ML-r2SCAN gives amorphous Lu88Mo12 oxynitride with 85% N (remark: a learned potential made the glass) a DC dielectric constant of 19.4.
ML-r2SCAN gives AlOF (Pmn21) a heat of formation of -3.45 eV per atom.
ML-r2SCAN+rVV10 predicts that Y0.6Si0.22B0.18O0.64N0.64 glass (remark: a learned potential made the glass) has an E_form of -2.48 eV per atom.
ML-r2SCAN+rVV10 predicts that the ytterbium erbium sulfide YbEr2S5 (No. 166) (remark: 4f levels left out) has an estimated bandgap of 0.00 eV.
ML-r2SCAN with HSE06's shift predicts that Te0.74Al0.26O0.9N0.65 glass (remark: a learned potential made the glass; this method failed a lab check) has an estimated Tauc gap of 2.77 eV.
ML-r2SCAN+U predicts that the thallium barium manganese oxide TlBaMnO3 (No. 63) has an estimated bandgap of 1.32 eV.
ML-r2SCAN+rVV10 with HSE06 band edges gives a P-62m TaN(10-11)/P6_3/mmc InGaO3(11-20) stack, coincidence cell 2 (remark: this method failed a lab check) a Schottky barrier height for electrons of -0.14 eV.
ML-r2SCAN gives the sodium thulium germanide NaTmGe (No. 62) a shear modulus G of 30.7 GPa.
ML-r2SCAN+rVV10 predicts that In2O3-GeO2-ZrO2 glass (molar ratio 42.9:28.6:28.6) (remark: a learned potential made the glass) has an E of 105 GPa.
ML-r2SCAN+rVV10 gives Ga2O3-SnO2-ZnO-ZrO2 glass (molar ratio 41.8:31.2:15.6:11.3) (remark: a learned potential made the glass) an E of 122 GPa.
ML-r2SCAN+rVV10 gives amorphous Ge23S69Se8 (remark: a learned potential made the glass) a volumetric mass density of 2.63 g cm⁻³.
an ML model of a dielectric-dependent hybrid + SOC predicts that the BaTi0.25Hf0.75O3/Ca0.5Ba0.5SnO3 heterojunction, (001) orientation, at the in-plane lattice constant of PbSnO3 (remark: this method failed a lab check) has a conduction band discontinuity ΔEc (positive if higher in Ba0.5Ca0.5SnO3) of -1.02 eV.
ML-r2SCAN+rVV10 gives HfO2-MgO-Y2O3 glass (molar ratio 71.1:25.8:3.1) (remark: a learned potential made the glass) an E of 144 GPa.
ML-r2SCAN+U gives Fr3WF8 (I-42m) an effective mass of holes of 24.7 m₀.
ML-r2SCAN+rVV10 with HSE06 band edges gives Fm-3m CaF2(111) on R-3m RbHoSe2(11-20), fit 2 (remark: 4f levels left out) a valence band discontinuity ΔEv (positive if higher in CaF2) of -5.12 eV.
ML-r2SCAN gives a-SiO2/(Pr,Mg)Ox/a-HfO2 (Pr:Mg = 75:25 in the interlayer) (remark: a learned potential made the glass; this method failed a lab check; the HfO2 is largely crystalline) a ΔVT of -0.567 V.
ML-HSE06 + SOC gives In0.3125Ga0.6875As0.375Sb0.625/In0.5Ga0.5As on InP(001) (remark: this method failed a lab check) a conduction band discontinuity ΔEc (positive if higher in In0.5Ga0.5As) of -0.39 eV.
ML-r2SCAN with HSE06's shift gives B2O3-MgO-Nb2O5 glass (molar ratio 70.3:19.8:9.9) (remark: a learned potential made the glass; this method failed a lab check) an estimated Tauc gap of 4.79 eV.
ML-r2SCAN gives the (10-12) face of tantalum niobium telluride TaNb2Te5 (No. 194) an E_surf of 0.57 J m⁻².
ML-r2SCAN predicts that O4Sb3 (No. 55) (at a temperature of 300 K) has a κL (isotopically pure) of 1.84 W/(m·K).
ML-r2SCAN gives the thallium silver aluminum fluoride Tl2AgAlF6 (No. 225) an estimated bandgap of 3.55 eV.
ML-r2SCAN+rVV10 gives ordered Al0.5Ga2.5S4 (No. 111) (temperature: 300) an isotopically pure average lattice thermal conductivity at 300 K (r2SCAN, BTE) of 11.1 W/(m·K).
ML-HSE06 gives the zirconium copper fluoride ZrCu2F8 (No. 12) an estimated bandgap of 4.93 eV.
ML-r2SCAN with HSE06 band edges gives the LaH2/ZnO(000-1) metal-semiconductor junction (remark: this method failed a lab check) a Schottky barrier height for electrons of 0.03 eV.